Mg on Ga's site in In3GaO6 [Ia-3] was studied in ML-DD-RSH-CAM (remark: further charges may be stable), where its trap level Et − Ev (0/−1) equals 1.44 eV.